Learned estimates of DFT results:

| crystal | symmetry | theory | E_coh [eV atom⁻¹] |
|---|---|---|---|
| monoclinic EuIn(PO4)2 | C2/m | ML-r2SCAN | 5.42 |
| orthorhombic Zr4V4Ni3B (zirconium vanadium nickel boride) | Amm2 | ML-r2SCAN | 5.46 |
| tetragonal Ni5PbAs (nickel lead arsenide) | P4/mmm | ML-r2SCAN | 4.15 |
| monoclinic intermetallic Ca6PtAg2 | P21/c | ML-r2SCAN | 3.01 |
| monoclinic Rb2Cu2GeS4 | P2/c | ML-r2SCAN | 3.58 |
| CsNOF2 | Pnma | ML-r2SCAN | 3.46 |
| tetragonal AgTaF6 (silver tantalum fluoride) | P42/mcm | ML-r2SCAN | 4.96 |
| MoO2F2 | Pmc21 | ML-r2SCAN+rVV10 | 5.13 |
| monoclinic Ca6Hf4GaGe3N14 | P2/m | ML-r2SCAN | 5.52 |
| orthorhombic Ba3LaTe4 (barium lanthanum telluride) | Cmmm | ML-r2SCAN+rVV10 | 4.63 |
| orthorhombic Ce2N2Po | Immm | ML-r2SCAN | 5.58 |
| cubic In4BiGe3 (indium bismuth germanide) | P-43m | ML-r2SCAN+rVV10 | 3.02 |
| C3Se2Br4 | P21/c | ML-r2SCAN+rVV10 | 3.62 |
| La2Si2Al | Immm | ML-r2SCAN | 4.88 |
| RbPd2Cl5 | P-1 | ML-r2SCAN | 3.03 |
| tetragonal intermetallic VPdAl2 | I4/mmm | ML-r2SCAN | 4.55 |